- monoclinic Y6TaCu3IO17 (P2/c): ML-r2SCAN and HSE06 static dielectric constant κ 20.2
- hexagonal Zn3GaAl (P63mc): ML-r2SCAN unscreened plasma frequency 9.39 eV